# ML estimates for possibly hypothetical materials

Calculations on a (100)-oriented surface of orthorhombic Lu2ZnO4 (Imm2, orthorhombic) (from the bulk band edges) with ML-HSE06 yield an ionization potential (IP) of 6.3 eV.
Calculations on the Be0.3Sr0.7O–GaN interface with ML-r2SCAN with hybrid band edges (remark: a learned potential made the glass; this method failed a lab check) yield a conduction-edge offset (Sr0.7Be0.3O1 relative to GaN) of 1.4 eV.
With ML-r2SCAN+rVV10, we obtain for AlSb4AsO9 (Pnma) a formation energy per atom of -1.7 eV atom⁻¹.
With ML-r²SCAN, we obtain for a (001)-oriented surface of tetragonal MgIn2SiN4 (I-42m, tetragonal) (from the bulk band edges) an ionization potential (IP) of 4.5 eV.